# ML estimates for materials that may not exist (not calculations)

AgCuWO4 [Imma] / ML-HSE / electronic permittivity: 5.00
CRuTi [P-62m], neutral vacant Ti site (VTi), under titanium-rich conditions / ML-r²SCAN / formation energy: 3.72 eV
In8O15Yb5 [I-4] / ML-r²SCAN (remark: without LO-TO splitting) / highest zone-center phonon frequency: 585 cm-1
AlCa4Mn3O10 [Pm] / ML-HSE / estimated band gap: 2.11 eV
amorphous N62Al38 oxide / ML-r²SCAN (remark: a learned potential made the glass) / static dielectric constant: 6.39
Cr5Cu4Ni6Sn2V3 [P4/mmm] / ML-r²SCAN / estimated band gap: 0.00 eV
C6CoMn22(331) surface [Fm-3m] / ML-GGA-PBEsol / surface energy: 3.18 J/m2
InP5 [Pmc21] / ML-r²SCAN / electronic permittivity by r2SCAN: 13.0
IKO9Sr3Ti [R-3] / ML-HSE / estimated band gap: 4.49 eV
Mg8BPt14Rh9 [Immm] / ML-r2SCAN, quasi-harmonic to first order / mean linear thermal expansion at 300 K by r2SCAN: 9.9 10⁻⁶/K
Y2Mg11Zr9 [Cmc21] / ML-r²SCAN / formation energy: 0.01 eV/atom
PdS2 monolayer supported on Au(111) / ML-r2SCAN+rVV10 with HSE06 band edges (remark: this method failed a lab check) / electron barrier: 0.59 eV